Estimates for ideal, clean interfaces

Calculations on Immm Li2PdO2(011) on R-3m Ba3V2O8(0001) with ML-r²SCAN+rVV10 yield a work of interfacial separation of 1.04 J/m^2.

Calculations on tetragonal Pd4Se(100) grown on cubic LaAlO3(110) with ML-r²SCAN+rVV10 (remark: this method failed a lab check: work of separation) yield a work of interfacial separation of 1.55 J/m^2.

Calculations on P4/nmm PbClF(001) on R-3m RbLuS2(0001) with ML-r²SCAN+rVV10 yield a work of interfacial separation of 0.21 J/m^2.

Calculations on perovskite Ti3AlC(100) grown on trigonal SrMg2Sb2(0001) with ML-r²SCAN+rVV10 (remark: this method failed a lab check: work of separation) yield a work of interfacial separation of 1.6 J/m^2.

Calculations on Pm-3n Mo3Ga(100) on Pm-3m SrTl(100) with ML-r²SCAN+rVV10 yield a work of interfacial separation of 2.44 J/m^2.

With ML-r²SCAN+rVV10, we obtain for C40 NbGe2(0001) grown on fcc Ag(110) a work of interfacial separation of 1.99 J/m^2.

With ML-r²SCAN+rVV10, we obtain for Fd-3m HfW2(100) on Pnma SrRuO3(010) a work of interfacial separation of 5.77 J/m^2.

With ML-r²SCAN+rVV10, we obtain for hexagonal Re(0001) grown on trigonal HfSe2(0001) (remark: this method failed a lab check: work of separation) a work of interfacial separation of 1.08 J/m^2.

With ML-r²SCAN+rVV10, we obtain for tetragonal Sr2Nb5O9(001) grown on orthorhombic AgCuS(100) (remark: this method failed a lab check: work of separation) a work of interfacial separation of 1.16 J/m^2.

With ML-r²SCAN+rVV10, we obtain for cubic MnS(100) grown on tetragonal BiOI(001) a work of interfacial separation of 0.3 J/m^2.

Calculations on Pm-3m NiAl(110) on R-3m RbHoS2(0001) with ML-r²SCAN+rVV10 (remark: this method failed a lab check: work of separation) yield a work of interfacial separation of 0.28 J/m^2.

With ML-r²SCAN+rVV10, we obtain for Pd(001)/quartz-type GeO2(0001) (remark: this method failed a lab check: a work of adhesion's change between two substrates) a work of separation (WoS) of 0.55 J/m^2.

With ML-r²SCAN+rVV10, we obtain for hexagonal SrAg5(0001) grown on cubic YB6(111) a work of interfacial separation of 1.56 J/m^2.

Calculations on cubic Pd3Sn(110) grown on fcc Cu(100) with ML-r²SCAN+rVV10 yield a work of interfacial separation of 3.14 J/m^2.

Calculations on cubic ZnGa2O4(111) grown on rhombohedral Ba2BiSbO6(0001) with ML-r²SCAN+rVV10 yield a work of interfacial separation of 2.48 J/m^2.

With ML-r²SCAN+rVV10, we obtain for orthorhombic RuB2(110) grown on hexagonal Ru(10-10) a work of interfacial separation of 4.49 J/m^2.

Calculations on cubic VH2(111) grown on α-B6O(10-11) with ML-r²SCAN+rVV10 (remark: this method failed a lab check: work of separation) yield a work of interfacial separation of 2.83 J/m^2.

Calculations on P3121 IrGe4(0001) on P63/mmc LiO(0001) with ML-r²SCAN+rVV10 (remark: this method failed a lab check: work of separation) yield a work of interfacial separation of 2.03 J/m^2.

With ML-r²SCAN+rVV10, we obtain for orthorhombic FeAl3Si2(110) grown on hcp Tl(0001) a work of interfacial separation of 1.13 J/m^2.

Calculations on hexagonal V2AlC(10-10) grown on tetragonal Hf2Si(101) with ML-r²SCAN+rVV10 yield a work of interfacial separation of 2.55 J/m^2.

Calculations on orthorhombic Nb2B3(010) grown on hexagonal CdSe(10-10) with ML-r²SCAN+rVV10 (remark: this method failed a lab check: work of separation) yield a work of interfacial separation of 1.65 J/m^2.

With ML-r²SCAN+rVV10, we obtain for cubic V3Ge(100) grown on fcc Ni(111) a work of interfacial separation of 4.39 J/m^2.

With ML-r²SCAN+rVV10, we obtain for cubic TbHg(111) grown on orthorhombic YF3(010) (remark: this method failed a lab check: work of separation) a work of interfacial separation of 0.75 J/m^2.

With ML-r²SCAN+rVV10, we obtain for cubic Co2MnSi(111) grown on hexagonal ScTe(10-10) a work of interfacial separation of 2.03 J/m^2.

Calculations on cubic NbC(100) grown on cubic Cu3NbSe4(100) with ML-r²SCAN+rVV10 (remark: this method failed a lab check: work of separation) yield a work of interfacial separation of 1.02 J/m^2.

Calculations on CuZn(110)/K-terminated KMgF3(001) with ML-r²SCAN+rVV10 (remark: this method failed a lab check: a work of adhesion's change between two substrates) yield a work of separation (WoS) of 0.28 J/m^2.

Calculations on fcc Pd(100) grown on monoclinic Ni5Ge3(110) with ML-r²SCAN+rVV10 yield a work of interfacial separation of 3.75 J/m^2.

Calculations on cubic Ir(111) grown on L10 NbIr(101) with ML-r²SCAN+rVV10 yield a work of interfacial separation of 5.18 J/m^2.

With ML-r²SCAN+rVV10, we obtain for tetragonal AlGaAs2(100) [zincblende (110)] grown on cubic MgAl2O4(110) a work of interfacial separation of 1.59 J/m^2.

Calculations on Au(001)/RhSi(001) with ML-r²SCAN+rVV10 (remark: this method has passed no lab check, and failed one on pairs that react) yield a work of separation (WoS) of 2.39 J/m^2.

With ML-r²SCAN+rVV10, we obtain for cubic InP(100) grown on cubic AlAs(100) a work of interfacial separation of 2.65 J/m^2.

Calculations on cubic YB6(110) grown on orthorhombic YGe(001) with ML-r²SCAN+rVV10 yield a work of interfacial separation of 2.6 J/m^2.